Values estimated by a neural network for possibly hypothetical materials:

Q: What does ML-HSE06 hybrid DFT give for CaNi8Rh6O22 [Pnma, No. 62]?
A: The estimated band-gap energy is 0.00 eV.

Q: What does ML-r²SCAN+rVV10 give for the (102) facet of CaAl2Se4 [P4/nbm, No. 125]?
A: The IP is 6.15 eV.

Q: What does ML-HSE06 hybrid DFT give for Zr7Ti4Nb21In2N26 [P4/mmm]?
A: The estimated band-gap energy is 0.00 eV.

Task: estimate the ML-r²SCAN+rVV10 result for Cs2NaRhBr6 [P-3m1].
Answer: effective mass (holes) 4.6 m_e

Q: What does ML-r2SCAN meta-GGA give for a Bi3Tc gate electrode on Al2O3, with 2 O/nm² at the interface (remark: a learned potential made the glass)?
A: The W_sep (unrelaxed) is 0.93 J m⁻².

Task: estimate the ML-r2SCAN meta-GGA result for ordered Ta2.25Nb0.75VW2 [Pmn2_1, No. 31].
Answer: ħω_p 5.09 eV

Task: estimate the ML-r2SCAN meta-GGA result for LaYO3 [P3m1, No. 156].
Answer: estimated band-gap energy 4.52 eV

Task: estimate the ML-r2SCAN meta-GGA result for a Bi3Hf gate electrode on Al2O3 (remark: a learned potential made the glass).
Answer: W_sep (unrelaxed) 0.49 J m⁻²

Task: estimate the ML-r²SCAN+rVV10 result for Si2S3 [Pnma, No. 62].
Answer: directionally averaged lattice thermal conductivity κl at 300 K for a monoisotopic composition (Peierls–Boltzmann equation, r2SCAN) 6.9 W m⁻¹ K⁻¹

Task: estimate the ML-r²SCAN+rVV10 with HSE06 band edges result for monolayer MoSSe (S side down) on IrO2(110) (remark: this method failed a lab check).
Answer: ΦBn 1.15 eV

Q: What does ML-r²SCAN+rVV10 give for the (301) facet of Ac4Si2O [I4/mmm, No. 139]?
A: The surface energy γ is 0.87 J m⁻².

Q: What does ML-r²SCAN+rVV10 with HSE06 band edges give for BaO(100) [Fm-3m]/ZnTe(110) [F-43m]?
A: The valence band step from the substrate to the film is -0.48 eV.